ML-DFT-r2SCAN predicts that Ga3Am(BO3)4 in C2, #5 has a conduction-band effective mass of 28 m0. ML-r2SCAN+U predicts that CaNiGeO(PO4)2 in Pnma, #62 has a conduction-band effective mass of 0.79 m0.